Surrogate-model predictions

At the ML-estimated HSE06 level, B on C's site next to Hf on C's site in C (Fd-3m) (remark: shallow levels aren't counted) shows a 0/-1 level, VBM-referenced of 3.15 eV. At the ML-predicted HSE06 level, substitutional titanium on the silicon sublattice next to interstitial carbon in 4H-SiC (P63mc) shows a complex binding energy for total charge -2 of 1.52 eV. At the estimated HSE06 level, a single Hf atom replacing Ga immediately neighbouring Ta at a site normally held by Ga in beta-Ga2O3 (C2/m) shows an energy lowering upon pairing, Hf_Ga(+1) + Ta_Ga(+1) → Hf_Ga–Ta_Ga(+2) of -0.27 eV. According to surrogate HSE06, the 1NN complex of a single Zn atom replacing Mg with the Y-on-Mg substitution in rock-salt MgO has a binding energy (positive if they attract) (between neutral defects) of 0.8 eV. At the ML-predicted HSE06 level, the Sn_Al substitutional defect with the Li-on-Al substitution as its nearest neighbour in wurtzite AlN (P63mc) (remark: shallow levels aren't counted) shows a CBM-referenced depth of ε(+1/0) of 4.93 eV. According to ML-predicted HSE06, migration of interstitial Re in ZnO (P63mc) (wurtzite, charge +3) has a rate-limiting migration barrier of 1.34 eV. At the estimated HSE06 level, S on O's site next to Sn on Ge's site in α-quartz GeO2 (P3121) shows a binding energy associated with S_O(0) + Sn_Ge(0) → S_O–Sn_Ge(0) of 0.22 eV. According to surrogate r2SCAN, C interstitial carrying total charge +2 in Sc2O3 (Ia-3) (bixbyite) has a diffusion barrier of 1.61 eV.